{"compound": "fcc nickel(100)/cubic copper niobium sulfide (100)", "method": "ML-r²SCAN+rVV10", "shortest nearest-neighbor distance across the interface [Å]": 2.23}